compound & space group & system & functional & remark & result \\
\hline
TaCoSn$_2$ & Cmcm, #63 & - & ML-r²SCAN & - & estimated bandgap energy 0.00 eV \\
cubic YMg(100) on a trigonal AlPO$_4$(0001) substrate & - & - & ML-r2SCAN+rVV10 with HSE06 band edges & this method failed a lab check & electron barrier height 1.84 eV \\
β-Al$_{1.5}$In$_{0.25}$Ga$_{0.25}$O$_3$/β-Al$_{0.5}$In$_{0.25}$Ga$_{1.25}$O$_3$ interface on a (010) β-Al$_{1.5}$Ga$_{0.5}$O$_3$ substrate & - & - & an ML model of a dielectric-dependent hybrid + spin-orbit coupling & this method failed a lab check & E$_v$(β-Al$_{1.5}$In$_{0.25}$Ga$_{0.25}$O$_3$) - E$_v$(β-Al$_{0.5}$In$_{0.25}$Ga$_{1.25}$O$_3$) -0.32 eV \\
RbLa2AgS4 & Cmcm & - & ML-HSE & - & estimated bandgap energy 2.38 eV \\
cubic NaBr(100) covered by cubic HfN(100) & - & - & ML-r2SCAN+rVV10 & this method failed a lab check & W$_{sep}$ 0.46 J/m2 \\
Cs$_2$NiMnS$_4$ & Fddd, #70 & - & ML-r2SCAN+rVV10 & - & bulk modulus B 23.3 GPa \\
PdTe$_2$ contact to monolayer BiOBr & - & - & ML-r2SCAN+rVV10 & - & unrelaxed work of adhesion 0.22 J/m2 \\
Sr$_2$CaBe$_4$Zn$_2$P$_6$ & P-3m1, #164 & - & ML-r²SCAN & - & effective mass of holes 0.40 m0 \\
Li12As2I3Cl3 & I4/mmm & Ca on Li's site & ML-r2SCAN with HSE06 band edges & further charges may be stable & E(0/+) - E$_{VBM}$ 2.47 eV \\
CaSn$_2$As$_2$(101) slab & I4/mmm, #139 & - & ML-r²SCAN & - & electron work function 4.11 eV \\
Y$_8$Ge$_5$N & I-4, #82 & - & ML-r²SCAN & - & shear modulus 45.1 GPa \\
C$_8$H$_8$N$_6$O$_3$ & P-1, #2 & - & ML-r²SCAN & - & electronic part of the relative permittivity (ε$_{el}$) 2.99 \\
AgPH2Se4 & C2 & - & ML-r2SCAN and PBEsol+U & - & total (electronic + ionic) dielectric constant 9.8 \\
amorphous B63Si37 oxynitride with 43% N & - & - & ML-r2SCAN+rVV10 & a learned potential made the glass & energy of formation from the elements -1.87 eV/atom \\
RbSrTaS$_4$ & P2$_1$/m, #11 & - & ML-r2SCAN+rVV10 & - & estimated bandgap energy 2.90 eV \\
CsKSeF$_6$ & P3, #143 & - & ML-HSE & - & estimated bandgap energy 6.28 eV \\